In place of calculations or measurements, all entries below give a machine-learned model's estimate of what the named method would yield. Some random noise has been added.

The ML-HSE06 value of the complex binding energy (sum of the two neutral formation energies minus that of the neutral pair) for the Sb_O substitutional defect and an interstitial Mn atom in adjacent positions in the ZnO lattice is 2.7 eV.
Estimated neutral complex binding energy for an extra Ru atom between lattice sites as a nearest neighbour of the Ta interstitial in ZnS (ML-HSE06): 3.4 eV.
Result for the first-neighbour pair formed by vanadium occupying one Te site and Ru occupying one Te site in monolayer MoTe2, ML-HSE06 level, binding energy (cost of moving the two defects far apart, all species neutral): 1.3 eV.
In the case of the first-neighbour pair formed by the Fe-on-In substitution and Cr at an interstitial site in InGaAs2, the pair stabilization energy (energy saved by combining two neutral defects into a neutral complex) from ML-HSE06 is 1.6 eV.
The binding energy obtained with ML-HSE06 for the product of the Li_i defect falling into a vacancy on the As sublattice in InGaAs2 (P-4m2) (remark: all defects neutral) is about 0.8 eV.
Next is the 1NN complex of a vacancy left by a missing Zr atom with P substituting for Zr in ZrO2 (P21/c) (remark: all defects neutral), where ML-HSE06 puts the pairwise binding energy at 3.6 eV.
For reference, the ML-HSE06 neutral-pair binding energy (positive when the pair is more stable than its separate neutral parts) for anatase TiO2 with a single Pd interstitial sitting right next to P substituting for Ti is 0.9 eV.
Result for the Ti monovacancy and the Cu_Ti substitutional defect side by side in TiO2 (P42/mnm), ML-HSE06 level, neutral complex binding energy: -0.6 eV.
At the ML-HSE06 level, the neutral-pair binding energy (positive when the pair is more stable than its separate neutral parts) for CeO2 with substitutional Si on the Ce site sitting right next to an interstitial Pd atom is about 3.3 eV.
As for a pair of adjacent defects in 3C-SiC comprising an interstitial Na atom and an interstitial Pt atom, the binding energy (neutral pair relative to its separate neutral parts, positive if bound) with ML-HSE06 comes out at 3.0 eV.
ML-HSE06 complex binding energy (sum of the two neutral formation energies minus that of the neutral pair) for Ge at a site normally held by Ti immediately neighbouring an interstitial O atom in SrTiO3 (I4/mcm): about 0.04 eV.
The value we adopt for the ML-HSE06 pair binding strength (energy by which the neutral pair lies below its separate neutral constituents) of one Ge atom in place of a host Ce atom in the first coordination shell of the Ru_Ce substitutional defect in fluorite CeO2 is 0.6 eV.
Within ML-HSE06, the defect-pair binding energy (all species neutral, positive for attraction) for SnO (P4/nmm) containing a single Mo interstitial and P substituting for Sn as nearest neighbours comes to 0.24 eV.
The table lists the ML-HSE06 complex binding energy (sum of the two neutral formation energies minus that of the neutral pair) for the 1NN complex of the Hf interstitial with one Zn atom in an interstitial position in InGaAs2 as about 0.28 eV.
If you need the pair binding energy (neutral charge states, negative if unbound) for a single N vacancy as a nearest neighbour of a single Co interstitial in wurtzite GaN, ML-HSE06 gives 3.38 eV.
Applied to GaSb with C on the Sb sublattice sitting right next to one H atom in place of a host Sb atom (remark: all defects neutral), ML-HSE06 gives the binding energy as 0.5 eV.
